Task: estimate the ML-HSE result for Cu₉Fe₉Se₁₆ [P-42m, no. 111].
Answer: estimated band gap 0.85 eV

Task: estimate the ML-r²SCAN+rVV10 result for rhombohedral NaInSe₂(10-14) on a hexagonal WC(10-10) substrate, lattice match 2 (remark: this method failed a lab check).
Answer: work of separation 0.94 J/m²

Q: What does ML-r²SCAN give for Hf and B on each other's sites in Hf2Mn2CoB [Immm] (charge: 0)?
A: The energy to exchange two nearby atoms is 3.77 eV.

Task: estimate the ML-r²SCAN+rVV10 result for Al(001)/SrHfO₃(001) (remark: this method failed a lab check).
Answer: work of separation 1.39 J/m²

Q: What does ML-HSE06 with spin–orbit coupling give for In0.8125Al0.1875As0.1875P0.8125/In0.6875Al0.3125As on GaSb(001) (remark: this method failed a lab check)?
A: The electron barrier from the first layer into the second is -0.20 eV.

Q: What does ML-r²SCAN give for a neutral missing oxygen atom (V_{O}) in AlH₂P₃O₁₀·2H₂O [P2/c, no. 13] (O-rich)?
A: The formation energy is 3.56 eV.

Task: estimate the ML-HSE result for Mg₃MnB₄S₃O₉ [C2, no. 5].
Answer: estimated band gap 2.75 eV

Q: What does ML-r²SCAN give for FeCoSn₈Pt₄ [P-3m1, no. 164]?
A: The resistivity at 300 K is 19.1 μΩ cm.

Q: What does ML-r²SCAN give for ScTa₄Ga₈ [I4/mmm, no. 139]?
A: The bulk modulus is 143 GPa.

Q: What does ML-r²SCAN give for the (010) facet of Sn₃Nb₇O₂₀ [C2/c, no. 15]?
A: The work function is 4.23 eV.

Task: estimate the ML-r²SCAN result for Ca10Mg6Pd10Rh [P63mc].
Answer: bulk modulus 58 GPa

Q: What does ML-HSE give for the (20-1) surface of Bi3In5Te12 [C2/m] (from the bulk band edges)?
A: The ionization potential is 5.36 eV.